Formula; Space group; System; Method; Remark; Result
ZrMo2(100)/SiGe(110); -; -; ML-r2SCAN+rVV10 with HSE06 band edges; this method failed a lab check; electron barrier 0.73 eV
Zr12Ti7Fe14Si2Ir; Cmmm; -; ML-r2SCAN meta-GGA; -; shear modulus 70 GPa
AlSiO3; P-31m; H on O's site; ML-HSE06 hybrid DFT; further charges may be stable; transition level above valence band (0/-1) 4.23 eV
non-crystalline Ti43Y34W23 (at.%); -; -; ML-r2SCAN meta-GGA; a learned potential made the glass; density 6.97 g/cm³
AlxGa1−xAs (x = 0.625)/GaAs heterojunction on a (001) In0.1875Ga0.8125As substrate; -; -; ML-HSE06 with spin–orbit coupling; this method failed a lab check; hole barrier from the first layer into the second -0.37 eV
(ZnO)0.545(ZrO2)0.242(Ga2O3)0.115(Ta2O5)0.097 glass; -; -; ML-r2SCAN+rVV10; a learned potential made the glass; density 6.09 g/cm³
LaAl15Sb4N12; I222; -; ML-HSE06 hybrid DFT; -; predicted band gap 0.90 eV
In0.125Ga0.875As/In0.6875Al0.25Ga0.0625As on GaAs(001); -; -; ML-HSE06 with spin–orbit coupling; this method failed a lab check; hole barrier from the first layer into the second -0.05 eV
Co(0001) on AlF3(01−12) (rhombohedral trifluoride type); -; -; ML-r2SCAN+rVV10; this method failed a lab check; work of separation 0.44 J/m²
Te14H20Br2O10; P-1; -; ML-r2SCAN+rVV10; -; predicted band gap 0.04 eV
ZnIn2SnP4; I-42m; Mn on In's site; ML-HSE06 hybrid DFT; further charges may be stable; transition level above valence band (0/-1) 0.20 eV
amorphous Zr58Si24Ta14Ti4 oxide; -; -; ML-r2SCAN with HSE06's shift; "a learned potential made the glass; this method failed a lab check"; predicted Tauc gap 4.87 eV